Surrogate-model predictions (not simulated directly):

Ta3CaN4 [R-3m], Ca and Ta on each other's sites, charge: 0; ML-r2SCAN; energy to exchange two nearby atoms 1.7 eV
V$_5$Zr$_4$Mn [P4/mmm], zirconium–vanadium anti-site defect pair, charge: 0; ML-r2SCAN; energy to exchange two nearby atoms 0.5 eV
Sc$_5$Sn$_4$ [P$\bar{6}$m2], tin–scandium anti-site defect pair, charge: 0; ML-r2SCAN; energy to exchange two nearby atoms 2.7 eV
LaSc4Al5 [Imma], Sc and La on each other's sites, charge: 0; ML-r2SCAN; energy to exchange two nearby atoms 0.2 eV
MgHg4S5 [I-4m2], Hg and Mg on each other's sites, charge: 0; ML-r²SCAN+rVV10; energy to exchange two nearby atoms -0.1 eV
Sr$_4$GeS$_2$ [I4$_1$/amd], germanium–strontium anti-site defect pair, charge: 0; ML-r²SCAN+rVV10; energy to exchange two nearby atoms 5.1 eV
AlSe [P63mc], Al and Se on each other's sites, charge: 0; ML-r²SCAN+rVV10; energy to exchange two nearby atoms 5.0 eV
SbAlF4 [C2/c], Al and Sb on each other's sites, charge: 0; ML-r2SCAN; energy to exchange two nearby atoms 2.9 eV
Ag$_2$Zn$_3$O$_4$ [P1], oxygen–zinc anti-site defect pair, charge: 0; ML-r²SCAN+U; energy to exchange two nearby atoms 5.1 eV
Ba$_8$LiBi$_3$P$_5$ [C2/m], barium–phosphorus anti-site defect pair, charge: 0; ML-r²SCAN+rVV10; energy to exchange two nearby atoms 3.4 eV
CaSn [Cmcm], calcium–tin anti-site defect pair, charge: 0; ML-r2SCAN; energy to exchange two nearby atoms 3.4 eV
ZrMnAs [Pnma], manganese–zirconium anti-site defect pair, charge: 0; ML-r2SCAN; energy to exchange two nearby atoms 2.3 eV
ScCrC2 [P63/mmc], Cr and Sc on each other's sites, charge: 0; ML-r2SCAN; energy to exchange two nearby atoms 2.6 eV
BaUZrO$_6$ [P$\bar{3}$1c], zirconium–uranium anti-site defect pair, charge: 0; ML-r2SCAN; energy to exchange two nearby atoms 1.5 eV
C$_{11}$H$_{17}$NO$_3$S [P$\bar{1}$], carbon–hydrogen anti-site defect pair, charge: 0; ML-r2SCAN; energy to exchange two nearby atoms 1.0 eV
L12 trinickel silicide, nickel–silicon anti-site defect pair, charge: 0; ML-r2SCAN; energy to exchange two nearby atoms 1.7 eV